Machine-learning estimates for materials that may not exist (not simulated directly)

Q: What does ML-r2SCAN meta-GGA give for hexagonal DyPdPb [#189]?
A: The vibrational free energy (200 K) is -23.1 meV/atom.

Task: estimate the ML-r2SCAN+rVV10 result for NiAs2O4 [P42/mbc].
Answer: magnetisation 0.000 T